Surrogate-model predictions

barium antimonate (11-20) (P-31m) with a thorium monophosphide (100) (Fm-3m) overlayer by ML-predicted r2SCAN+rVV10 (remark: this method failed a lab check: work of separation) => work of separation W$_{sep}$ 2.78 J/m2
lead sulfide (111) (Fm-3m) with a potassium triselenide (110) (Cmc2$_{1}$) overlayer by ML-predicted r2SCAN+rVV10 => work of separation W$_{sep}$ 0.53 J/m2
film of Pt$_{3}$Sn(111) on titanium monosilicide (110) (FeB structure) by ML-predicted r2SCAN+rVV10 (remark: this method has passed no lab check, and failed one on pairs that react) => work of separation W$_{sep}$ 3.31 J/m2
lanthanum copper oxysulfide (001) (P4/nmm) with a HfW$_{2}$(111) (Fd-3m) overlayer by ML-predicted r2SCAN+rVV10 (remark: this method failed a lab check: work of separation) => work of separation W$_{sep}$ 3.74 J/m2
copper(110) (Fm-3m) with a Hf$_{3}$Si$_{2}$(100) (P4/mbm) overlayer by ML-predicted r2SCAN+rVV10 => work of separation W$_{sep}$ 3.82 J/m2
film of aluminum(001) on Ti-terminated titanium tin carbide (0001) (211 MAX structure) by ML-predicted r2SCAN+rVV10 (remark: this method has passed no lab check, and failed one on pairs that react) => work of separation W$_{sep}$ 3.99 J/m2
potassium niobate (010) (Amm2) with a gallium arsenide (110) (F-43m) overlayer by ML-predicted r2SCAN+rVV10 => work of separation W$_{sep}$ 0.96 J/m2
niobium diantimonide (10-1) (C2/m) with a Bi$_{3}$Se$_{4}$(0001) (R-3m) overlayer by ML-predicted r2SCAN+rVV10 => work of separation W$_{sep}$ 0.3 J/m2
Fm-3m PbF2(110) on I-42d AgGaS2(101) by ML-predicted r2SCAN+rVV10 => work of separation W$_{sep}$ 0.67 J/m2
Y(0001) on Ca-ended CaSnO3(010) (orthorhombic perovskite structure) by ML-predicted r2SCAN+rVV10 (remark: this method failed a lab check: a work of adhesion's change between two substrates) => work of separation W$_{sep}$ 1.76 J/m2
I-42d CuAlTe2(110) on Fm-3m CaO(100) by ML-predicted r2SCAN+rVV10 => work of separation W$_{sep}$ 0.57 J/m2
I41/amd Sn(101) on Pm-3m LaPd3(111) by ML-predicted r2SCAN+rVV10 => work of separation W$_{sep}$ 2.15 J/m2